Estimated by a model fitted to DFT

ML-predicted HSE06 predicts that a complex of the Na interstitial and Be on the W sublattice at nearest-neighbour separation in 2H-WS2 (P63/mmc) has a charge-conserving binding energy for Be_W(-2) + Na_i(+1) → Be_W–Na_i(-1) of 1.27 eV.
ML-HSE06 gives a complex of In at a Ga site and a Nb atom occupying a Ga site in wurtzite GaN (P63mc) a binding energy with pair and constituents neutral of 0.08 eV.
ML-estimated HSE06 gives Y substituting for B beside substitutional C on the B sublattice in hexagonal BN a defect-pair binding energy for C_B(0) + Y_B(-1) → C_B–Y_B(-1) of 1.29 eV.
ML-HSE06 gives a complex of substitutional S on the Ge sublattice and a N atom at an interstitial site in germanium an association energy for S_Ge(+1) + N_i(0) → S_Ge–N_i(+1) of 1.51 eV.
surrogate HSE06 predicts that Se on Si's site next to a vacancy of Si in 4H-SiC (P63mc) has an association energy for Se_Si(+1) + v_Si(-1) → Se_Si–v_Si(0) of 2.25 eV.
ML-estimated HSE06 predicts that the Ga_Al-Lu_Al pair in θ-Al2O3 (C2/m) has a pair binding energy (Ga_Al(0) + Lu_Al(0) → Ga_Al–Lu_Al(0)) of 0 eV.
surrogate HSE06 gives the Ba_Si-C_Si pair in zircon-type HfSiO4 a neutral complex dissociation energy of 1.86 eV.
ML-estimated HSE06 predicts that substitutional Lu on the Si sublattice next to interstitial Li in alpha-quartz SiO2 (P3221) has a binding energy (positive if they attract) (between neutral defects) of 7.02 eV.
ML-HSE06 predicts that a nearest-neighbor pair of a Sb atom occupying a Sn site and Ca on the Sn site in rutile SnO2 has a defect-pair binding energy for Ca_Sn(0) + Sb_Sn(+1) → Ca_Sn–Sb_Sn(+1) of 0.34 eV.
ML-predicted HSE06 predicts that one Mg atom in place of a host Zn atom paired with a single Zr atom replacing Zn at nearest-neighbour distance in zinc-blende ZnSe has a binding energy evaluated at the valence band's top of 0.08 eV.
ML-HSE06 predicts that an extra K atom between lattice sites and Cl occupying one N site side by side in wurtzite AlN has a binding energy (positive if they attract) (Cl_N(0) + K_i(-1) → Cl_N–K_i(-1)) of 0.85 eV.
ML-estimated HSE06 predicts that the 1NN complex of S on the Te sublattice with an extra H atom between lattice sites in zinc-blende ZnTe has a binding energy of the complex formed via S_Te(0) + H_i(-1) → S_Te–H_i(-1) of 0.47 eV.